Values estimated by a neural network for real and hypothetical materials

Formula & Space group & Theory & Optical absorption edge at 10 μm⁻¹ (direct transitions only) [eV] \\
\hline
monoclinic Nd$_{13}$Gd$_{3}$O$_{24}$ & C2, no. 5 & ML-r²SCAN shifted to the HSE06 gap & 5.91 \\